| crystal | space group | method | electronic permittivity by r2SCAN |
|---|---|---|---|
| NdTaO4 | Pbca | ML-r2SCAN | 4.58 |